crystal & space group & theory & F$_{vib}$ including zero-point energy at 50 K [meV/atom] \\
\hline
ScVAs & Pnma, no. 62 & ML-r2SCAN & 39.4 \\
SrThO3 & Pnma & ML-r2SCAN & 46.4 \\
MnSi$_{2}$GePd$_{2}$W$_{2}$O$_{12}$ & P$\bar{1}$, no. 2 & ML-r2SCAN+U & 76.1 \\
NiAu7 & Fm-3m & ML-r2SCAN & 15.6 \\